Estimated by a model fitted to DFT

Si_Hf-Na_i in monoclinic HfO2 (P21/c) was studied in ML-estimated HSE (remark: shallow levels aren't counted), where its transition level above valence band (+1/0) equals 4.51 eV.

Li_Zr-N_O in baddeleyite (ZrO2) was studied in estimated HSE, where its binding energy (positive if they attract) (between neutral defects) equals 4.24 eV.

Interstitial Ta (Ta_i) diffusion in 4H-SiC (5+ charge state) was studied in ML-r²SCAN, where its migration barrier equals 2.27 eV.

C migration by the interstitial mechanism in Al2O3 (C2/m) (θ-phase, charge 0) was studied in estimated r²SCAN, where its migration barrier equals 1.57 eV.

F_N-O_i in GaN was studied in surrogate HSE, where its binding energy (positive if they attract) (between neutral defects) equals 4.46 eV.